Within ML-r2SCAN+rVV10, BaBi₂S₂O₂ (P6̄, no. 174) (T = 300 K) is found to have an isotopically pure κ_ph of 1.75 W/(m K).
Within ML-r2SCAN+U, NiU₂O₆ (P321, no. 150) (T = 300 K) is found to have an isotopically pure κ_ph of 5.7 W/(m K).
Within ML-DFT-r2SCAN, Na₃PO₃Se (R3c, no. 161) (T = 300 K) is found to have an isotopically pure κ_ph of 1.07 W/(m K).
Within ML-DFT-r2SCAN, Li₅PS (P4/mmm, no. 123) (T = 300 K) is found to have an isotopically pure κ_ph of 3.7 W/(m K).
Mg₅Te₄S (P3m1, no. 156) was studied in ML-DFT-r2SCAN, where its κ_L (avg., isotopically pure, 300 K, r2SCAN-BTE) equals 7.1 W/(m K).
Within ML-DFT-r2SCAN, RbPO3 (Pnma) is found to have a κ_L (avg., isotopically pure, 300 K, r2SCAN-BTE) of 1.07 W/(m K).
Within ML-DFT-r2SCAN, Cs₂PtC₂ (P4₁22, no. 91) (temperature: 300) is found to have a κ_L (avg., isotopically pure, 300 K, r2SCAN-BTE) of 3.8 W/(m K).
Within ML-r2SCAN+rVV10, BiCuSe₂ (P3m1, no. 156) (T = 300 K) is found to have an isotopically pure κ_ph of 1.34 W/(m K).
Within ML-DFT-r2SCAN, BaPaCrO₆ (C2/c, no. 15) is found to have a κ_L (avg., isotopically pure, 300 K, r2SCAN-BTE) of 2.15 W/(m K).
LiZnGaAs2 (Fdd2) (at 300 K) was studied in ML-DFT-r2SCAN, where its isotopically pure κ_ph equals 4.5 W/(m K).
HgMgS₂ (P4̄m2, no. 115) was studied in ML-r2SCAN+rVV10, where its κ_L (avg., isotopically pure, 300 K, r2SCAN-BTE) equals 2.03 W/(m K).
Mg₂HgSnSe₃S (Cm, no. 8) (T = 300 K) was studied in ML-DFT-r2SCAN, where its isotopically pure κ_ph equals 1.20 W/(m K).
KAlHRhO₄ (Pmn2₁, no. 31) (T = 300 K) was studied in ML-DFT-r2SCAN, where its isotopically pure κ_ph equals 8.3 W/(m K).
Within ML-DFT-r2SCAN, Rb4Y6OsRuO18 (R-3) is found to have a κ_L (avg., isotopically pure, 300 K, r2SCAN-BTE) of 3.06 W/(m K).
RbCoCr₂O₈ (P1̄, no. 2) (T = 300 K) was studied in ML-r2SCAN+U, where its isotopically pure κ_ph equals 2.03 W/(m K).
Within ML-DFT-r2SCAN, NaErSiO4 (Pnma) (at 300 K) is found to have an isotopically pure κ_ph of 5.4 W/(m K).